At the ML-hybrid DFT (HSE06) level, Sb on P's site in GaAl3P4 [P-43m] (remark: further charges may be stable) shows a transition level ε(0/1-) measured down from the CBM of 0.0 eV.

At the ML-hybrid DFT (HSE06) level, a F_S center in NdTm3S6 [P2_1/m, no. 11] (remark: further charges may be stable; 4f levels left out) shows a transition level ε(0/1-) measured down from the CBM of 0.0 eV.

According to ML-hybrid DFT (HSE06), P on O's site in NaHf2(AsO4)3 [R-3c] (remark: further charges may be stable) has a transition level ε(0/1-) measured down from the CBM of 2.7 eV.

According to ML-hybrid DFT (HSE06), a S_i center in disodium pentasulfide [Pnma, no. 62] (remark: further charges may be stable) has a transition level ε(0/1-) measured down from the CBM of 0.9 eV.

At the ML-r2SCAN with HSE06 band edges level, a V_Sb center in Zn2InSbO6 [R3, no. 146] (remark: further charges may be stable) shows a transition level ε(0/1-) measured down from the CBM of 1.2 eV.

According to ML-r2SCAN with HSE06 band edges, an O_i center in InAs3O9 [Cc, no. 9] (remark: further charges may be stable) has a transition level ε(0/1-) measured down from the CBM of 1.9 eV.

According to ML-r2SCAN with HSE06 band edges, C on N's site in ZnGeN2 [Pna21] (remark: further charges may be stable) has a transition level ε(0/1-) measured down from the CBM of 1.8 eV.

According to ML-DD-RSH-CAM, a Cr_Ga center in GaAlAs2 [R3m, no. 160] (remark: further charges may be stable) has a transition level ε(0/1-) measured down from the CBM of 0.9 eV.

At the ML-hybrid DFT (HSE06) level, a N_O center in dilead trioxide [R-3, no. 148] (remark: further charges may be stable) shows a transition level ε(0/1-) measured down from the CBM of 1.4 eV.

According to ML-hybrid DFT (HSE06), a Ge_Al center in Al2BiSb [I-42d, no. 122] (remark: further charges may be stable) has a transition level ε(0/1-) measured down from the CBM of 0.1 eV.

At the ML-r2SCAN with HSE06 band edges level, a W_i center in La2WO6 [I4_1/acd, no. 142] (remark: further charges may be stable) shows a transition level ε(0/1-) measured down from the CBM of 0.7 eV.

At the ML-hybrid DFT (HSE06) level, a Cl_S center in germanium disulphide [I4_1/acd, no. 142] (remark: further charges may be stable) shows a transition level ε(0/1-) measured down from the CBM of 1.2 eV.

At the ML-hybrid DFT (HSE06) level, a Sb_Sn center in LiAlSn [F-43m, no. 216] (remark: further charges may be stable) shows a transition level ε(0/1-) measured down from the CBM of 0.0 eV.

According to ML-hybrid DFT (HSE06), a N_Se center in Nb2Se9 [P-1, no. 2] (remark: further charges may be stable) has a transition level ε(0/1-) measured down from the CBM of 0.5 eV.

According to ML-hybrid DFT (HSE06), a V_Rb center in RbZnGaTe3 [Cm, no. 8] (remark: further charges may be stable) has a transition level ε(0/1-) measured down from the CBM of 1.5 eV.

According to ML-DD-RSH-CAM, a V_Se center in MgCdSe2 [R3m, no. 160] (remark: further charges may be stable) has a transition level ε(0/1-) measured down from the CBM of 0.0 eV.

According to ML-r2SCAN with HSE06 band edges, a F_i center in Tl2PdF6 [Fm-3m, no. 225] (remark: further charges may be stable) has a transition level ε(0/1-) measured down from the CBM of 1.8 eV.

At the ML-hybrid DFT (HSE06) level, a Ta_In center in Sr2InTaO6 [P2_1/c, no. 14] (remark: further charges may be stable) shows a transition level ε(0/1-) measured down from the CBM of 0.7 eV.

At the ML-DD-RSH-CAM level, N on S's site in AgMg2AlS4 [I-42m] (remark: further charges may be stable) shows a transition level ε(0/1-) measured down from the CBM of 2.9 eV.

According to ML-hybrid DFT (HSE06), an O_P center in zinc diphosphide [P4_32_12, no. 96] (remark: further charges may be stable) has a transition level ε(0/1-) measured down from the CBM of 0.8 eV.

At the ML-r2SCAN with HSE06 band edges level, As vacancy in SrCaCu2As2 [P-3m1] (remark: further charges may be stable) shows a transition level ε(0/1-) measured down from the CBM of 0.1 eV.

According to ML-r2SCAN with HSE06 band edges, a Pt_N center in Sr7GeN6 [Pbcn, no. 60] (remark: further charges may be stable) has a transition level ε(0/1-) measured down from the CBM of 0.5 eV.

At the ML-r2SCAN with HSE06 band edges level, a Ga_Si center in wurtz-stannite Cu2MgSiS4 (remark: further charges may be stable) shows a transition level ε(0/1-) measured down from the CBM of 2.8 eV.

According to ML-hybrid DFT (HSE06), a N_Se center in Mg2P2Se6 [R-3, no. 148] (remark: further charges may be stable) has a transition level ε(0/1-) measured down from the CBM of 2.6 eV.

According to ML-DD-RSH-CAM, a V_Se center in Mg2TeSe [I-42d, no. 122] (remark: further charges may be stable) has a transition level ε(0/1-) measured down from the CBM of 0.3 eV.

At the ML-hybrid DFT (HSE06) level, a V_As center in AsScS3 [R3m, no. 160] (remark: further charges may be stable) shows a transition level ε(0/1-) measured down from the CBM of 1.5 eV.

At the ML-hybrid DFT (HSE06) level, a S_F center in KSF [P-3m1, no. 164] (remark: further charges may be stable) shows a transition level ε(0/1-) measured down from the CBM of 4.3 eV.

At the ML-DD-RSH-CAM level, an O_i center in calcium tellurate [Cmcm, no. 63] (remark: further charges may be stable) shows a transition level ε(0/1-) measured down from the CBM of 1.8 eV.

According to ML-r2SCAN+rVV10 with HSE06 band edges, a K_Ba center in Ba2CaAl2As4 [C2/m, no. 12] (remark: further charges may be stable) has a transition level ε(0/1-) measured down from the CBM of 0.8 eV.

According to ML-r2SCAN with HSE06 band edges, a Se_K center in K3RuO3 [Cmcm, no. 63] (remark: further charges may be stable) has a transition level ε(0/1-) measured down from the CBM of 1.0 eV.

According to ML-hybrid DFT (HSE06), Se on F's site in BaTaF7 [Pa-3] (remark: further charges may be stable) has a transition level ε(0/1-) measured down from the CBM of 3.1 eV.

According to ML-r2SCAN with HSE06 band edges, a N_O center in strontium orthogermanate [Fddd, no. 70] (remark: further charges may be stable) has a transition level ε(0/1-) measured down from the CBM of 2.3 eV.